Estimates from a network trained on simulations for possibly hypothetical materials

When SnAg$_2$TeS$_2$ in Cmc2$_1$, No. 36 is calculated with ML-r2SCAN+rVV10, the effective mass of a hole (m*$_h$) is 1.0 m_e. When NpTl$_3$Rb$_2$O$_6$ in C2/m, No. 12 is calculated with ML-r²SCAN, the effective mass of a hole (m*$_h$) is 1.3 m_e. We ran ML-r²SCAN on Na2Zn5P4 in Cmcm and found that its effective mass of a hole (m*$_h$) is 0.5 m_e. We ran ML-r²SCAN on MnAg$_2$SiS$_4$ in I$\bar{4}$2m, No. 121 and found that its effective mass of a hole (m*$_h$) is 2.1 m_e. We ran ML-r2SCAN+rVV10 on C14H8N2O4 in Pc and found that its effective mass of a hole (m*$_h$) is 5 m_e. We ran ML-r2SCAN+rVV10 on MgK$_3$Br$_5$ in P4$_1$, No. 76 and found that its effective mass of a hole (m*$_h$) is 6 m_e. We ran ML-r2SCAN+U on SrCo3(P2O7)2 in P21/c and found that its effective mass of a hole (m*$_h$) is 17 m_e. We ran ML-r2SCAN+rVV10 on LiSrSbSe$_3$ in P2$_1$/m, No. 11 and found that its effective mass of a hole (m*$_h$) is 0.9 m_e.